melt-quenched amorphous Ge₁₇Sb₃Si₁₈Te₆₂; ML-r2SCAN+rVV10 (remark: a learned potential made the glass); material density: 4.8 g/cm3
Ag₃Sb on a Si(001) substrate, with interfacial Cl; ML-r2SCAN with HSE06 band edges (remark: this method failed a lab check); electron barrier height: 0.6 eV
Cd(OH)Cl (cadmium hydroxychloride) in P6₃mc, No. 186; ML-r2SCAN and r2SCAN+rVV10; static dielectric constant: 7
melt-quenched amorphous La₂₅Se₅₃Sn₂₂; ML-r2SCAN with HSE06's shift (remark: a learned potential made the glass; this method failed a lab check); estimated band gap energy by the Tauc method: 1.6 eV
melt-quenched amorphous As₇Sb₁₅Si₁₀Te₆₈; ML-r2SCAN+D3 (remark: a learned potential made the glass); E_form: 0.0 eV/atom
Fe₃Ga₅Pt₁₀Rh₆ in Fmmm, No. 69; ML-DFT-r2SCAN; free-carrier plasma frequency: 3.2 eV
B₂HfRe in F-43m, No. 216; ML-DFT-r2SCAN; free-carrier plasma frequency: 5.0 eV
Li5O4(O2) in C2/m; ML-HSEsol; estimated band gap: 2.4 eV
Zn5Cu3 in Pbam, Cu and Zn on each other's sites, charge: 0; ML-DFT-r2SCAN; antisite pair formation energy (nearby sites): 0.0 eV
AgCl₈Na₂Sn in P-1, No. 2, Se_Cl; ML-r2SCAN+rVV10 with HSE06 band edges (remark: further charges may be stable); (0/-) acceptor level above the valence band: 1.8 eV
amorphous Ge63Ti20La17 oxide; ML-r2SCAN+rVV10 (remark: a learned potential made the glass); Young's modulus: 71 GPa
AsCuO₄ in Cmmm, No. 65, (100) surface, from the bulk band edges; ML-r2SCAN+U; ionisation energy: 8.1 eV
Sc₃Si₅ on an AlGaN₂(10-10) substrate; ML-DFT-r2SCAN; interfacial energy: 0.2 J/m^2
Ge₃O₁₆Zr₅ in C2, No. 5; ML-DFT-HSE06; estimated band gap: 5.7 eV
a-Fe₄₇Ge₁₃Hf₂₇Si₁₃; ML-DFT-r2SCAN (remark: a learned potential made the glass); material density: 9.9 g/cm3
Ge₂LaPd in Cmcm, No. 63, (010) surface; ML-RPBE; OOH adsorption energy (RPBE): 2.7 eV
melt-quenched amorphous La₀.₆₁Zr₀.₂₅Al₀.₁₄O₁.₆₂₅; ML-r2SCAN+rVV10 (remark: a learned potential made the glass); Young's modulus: 94 GPa
AlNbRu in Imma, No. 74, (103) surface; ML-DFT-r2SCAN; work function φ: 4.3 eV
Nb₇Zr₆ in R-3m, No. 166; ML-DFT-r2SCAN (remark: without LO-TO splitting); highest Γ-point phonon frequency: 230 cm^-1
Hf₂Si₃ in Fmmm, No. 69, (012) surface; ML-DFT-r2SCAN; surface energy σ: 1.6 J/m^2
Bi₂GeO₅ in C2/m, No. 12; ML-r2SCAN+rVV10; hole mass: 2.0 m_0
melt-quenched amorphous Hf₀.₆₆Y₀.₁₇Al₀.₁₇OxNy (N/(N+O) = 0.17); ML-r2SCAN with HSE06's shift (remark: a learned potential made the glass; this method failed a lab check); estimated band gap energy by the Tauc method: 4.1 eV
melt-quenched amorphous Hf₀.₅₂Te₀.₃₆B₀.₁₂OxNy (N/(N+O) = 0.48); ML-r2SCAN+rVV10 (remark: a learned potential made the glass); Young's modulus: 100 GPa
Ba₂F₆Ni in C2/m, No. 12; ML-r2SCAN+U; estimated band gap: 5.0 eV